At the ML-r²SCAN+U level, CrTi$_3$Os$_2$(PO$_4$)$_6$ (space group P1) shows an electron density of states mass of 14.7 m_e.
According to ML-r²SCAN+U and HSE06, FeV(As$_2$O$_7$)$_2$ (space group P1) has a reflectance below the gap of 0.100.
According to ML-r²SCAN+U, Ba$_3$CuO$_4$ (space group R$\bar{3}$) has a zero point energy of 39.7 meV/atom.
At the ML-DFT-r2SCAN level, Ge$_2$MoO (space group P4/mmm) shows a spin polarisation of current of 6 %.
At the ML-r²SCAN+rVV10 level, Ge$_9$H$_{14}$Br$_4$O$_3$ (space group Pc) shows a hole density of states mass of 3.46 m_e.
According to ML-r²SCAN shifted to the HSE06 gap, RbMgSr$_3$F$_9$ (space group P$\bar{6}$c2) has a refractive index at long wavelengths of 1.436.
According to ML-r²SCAN with HSE06 band edges, CoGa on ZnO(0001) (remark: this method failed a lab check) has a hole barrier of 2.75 eV.
At the ML-r²SCAN+rVV10 level, Ta$_5$H$_2$N$_5$O$_8$ (space group P2$_1$/c) shows a minimum lattice thermal conductivity of 1.25 W/(m K).
According to ML-r²SCAN+rVV10, I4/mmm Ba2HfS4(001) on P63mc InN(10-10) has an interface dipole of -1.34 eV.
According to ML-DFT-r2SCAN, Zr$_4$PdGe (space group P$\bar{1}$) has an elastic constant (C11) of 184 GPa.
According to ML-DFT-r2SCAN, W$_{15}$S$_{19}$ (space group R$\bar{3}$c) has a minimum lattice thermal conductivity of 0.552 W/(m K).
According to ML-r²SCAN+U, BaPb$_2$Fe$_2$O$_6$ (space group I4/mmm) (at 300 K) has a tunnelling percent of conductivity of 14.5.
At the ML-DFT-r2SCAN level, Li2CaSi (space group Fm-3m) shows an interband ε2 (1.5 eV) of 5.92.
At the ML-r²SCAN+rVV10 level, RhZn15 (space group P-6m2) shows a volume of 13.8 Å³/atom.
At the ML-r²SCAN+rVV10 level, Ba$_7$Ac$_7$TiMn$_{14}$Se$_{37}$ (space group P2/m) shows an interband ε2 (1 eV) of 1.19.
At the ML-r²SCAN+rVV10 level, CaLaAsTe (space group P4$_2$/mmc) shows a vibrational free energy (298 K) of -45 meV/atom.
According to ML-DFT-r2SCAN, Y$_3$IrLi$_2$In$_2$Zn (space group Amm2) has a cohesive energy with spin-orbit coupling of 3.64 eV/atom.
At the ML-DFT-r2SCAN level, MgPdAu$_3$ (space group C2/m) shows a colour CIELAB (L*) of 81.4.
At the ML-r²SCAN+U shifted to the HSE06 gap level, CoPtF$_6$ (space group P$\bar{3}$1c) shows a refractive index at 589 nm (along c) of 1.89.
At the ML-r²SCAN+U level, CuGaCl6 (space group R-3) shows an electron mass (along c) of 7.6 m_e.
According to ML-DFT-r2SCAN, Nb$_4$Mo$_3$Cr (space group P4/mmm) has an interband ε2 (1.5 eV) of 29.5.
According to ML-r²SCAN shifted to the HSE06 gap, MgZrO$_3$ (space group R$\bar{3}$c) has a direct absorption at 589 nm of 0.0 per μm.
According to ML-DFT-r2SCAN, Ba$_2$PtAuAl$_4$ (space group Amm2) has a unscreened plasma energy of free electrons of 3.78 eV.
According to ML-r²SCAN+rVV10, CuCd2GdO4 (space group I4/m) has a density of 7.32 g/cm³.
According to ML-DFT-r2SCAN, Cu$_3$TaTeSe$_3$ (space group R3m) has a strongest infrared line's intensity of 91 km/mol.
At the ML-r²SCAN+rVV10 with HSE06 band edges level, Mg on In's site in InAsS3 (space group Pnma) (in the growth that favours it most) (remark: further charges may be stable) shows a formation energy with Fermi level at valence band top (charge +1) of 0.70 eV.
According to ML-r²SCAN+U, Mo$_3$O$_4$(LaO$_4$)$_3$ (space group P$\bar{1}$) has a distance to the next valence band of its spin of 0.051 eV.
At the ML-DFT-HSE06 level, a native antimony interstitial in CoAlSb$_2$ (space group P$\bar{4}$m2) (remark: further charges may be stable) shows a transition level below conduction band (0/-1) of 0.27 eV.
According to ML-DFT-r2SCAN, Ca$_8$MoZn$_2$ (space group Cm) has an estimated band gap with spin-orbit coupling of 0.01 eV.
According to ML-DFT-r2SCAN, Ta$_5$Cr$_3$ (space group P4/mmm) has a reflectance (633 nm) of 54.9 %.
According to ML-DFT-r2SCAN, Ir$_6$PtSc (space group P4/mmm) has a lowest plasmon of 14.8 eV.
At the ML-DFT-r2SCAN level, Sr4Mg4Al7AgPd4 (space group Cmm2) shows a lowest plasma frequency of 2.87 eV.